Estimated by a model fitted to DFT

Calculations on a film of Ni2B(101) on Ca2SiO4(100) with estimated r2SCAN+rVV10 (remark: this method failed a lab check: work of separation) yield a work of separation of 1.37 J/m².

With estimated r2SCAN+rVV10, we obtain for a film of SnF3(110) on cubic CdSe(110) a work of separation of 0.33 J/m².

Calculations on a film of ZrS(001) on W2C(111) with estimated r2SCAN+rVV10 yield a work of separation of 2.1 J/m².

With estimated r2SCAN+rVV10, we obtain for a film of WSi2(101) on TiSi2(021) [Cmcm] a work of separation of 2.71 J/m².

Calculations on Pbcn Rh2O3(010) on Ia-3 Dy2O3(110) with estimated r2SCAN+rVV10 yield a work of separation of 1.92 J/m².

Calculations on Fm-3m NaCl(110) on Cc Cu2SnS3(010) with estimated r2SCAN+rVV10 yield a work of separation of 0.64 J/m².

With estimated r2SCAN+rVV10, we obtain for a film of HoTl(110) on PtTe2(0001) a work of separation of 1.33 J/m².

Calculations on a film of Th(100) on NbB(001) with estimated r2SCAN+rVV10 yield a work of separation of 3.22 J/m².